Estimates, from a fitted model

Table. ML-estimated band-gap energy [electronvolts].
Gd3NbCl14 (gadolinium niobium chloride) 3.74
EuSm2ClO4 2.71
TlZn4Cr5Te12 (thallium zinc chromium telluride) 0.46
LaSeCl 2.59
TlBiSeS0.99O0.01 0.19
InHg4As1.88Br4.12 1.94
GaAg3P2 (gallium silver phosphide) 0.71
CdS0.9Se0.1 2.27
Ca3Gd2P4S16 3.07
EuNa2GeS4 2.55
Sr3(PS4)2 3.49
Ga1.94Cu0.06Se2.95 (gallium copper selenide) 2.02
ZnY2RuO6 (zinc yttrium ruthenium oxide) 1.19
RbLiSe 3.19
Cu0.3Ba0.7Ga5O8 (copper barium gallium oxide) 3.97
ErTe3Ge 0.83
Dy0.25Gd0.75VO4 (dysprosium gadolinium vanadium oxide) 3.62
Cd3Cr6S10I (space group Pnma) 1.51
rhombohedral Rh2S1.2O1.8 (space group R-3, no. 148) 1.17
Rb2PtSe10 (rubidium platinum selenide) 1.46
SrMgV2O7 (space group P21/c) 2.95
EuZn2As1.2P0.8 1.18
orthorhombic Sr4In6O13 (strontium indium oxide) (space group Iba2, no. 45) 3.16
CsAuF3 (cesium gold fluoride) 2.04
CrSe2.6Te0.4 0.57
AgIn0.95Zr0.05Cr4S8 1.35
KGd2CuSe4 (potassium gadolinium copper selenide) 1.67
GaIn0.25Cs0.75Cl6 (gallium indium cesium chloride) 3.81
Mg3Tl2S4 (magnesium thallium sulfide) 2.76
YbScS3 1.87
Pd0.22Ba0.78O 2.15
Ca3Cu2(FO2)2 1.65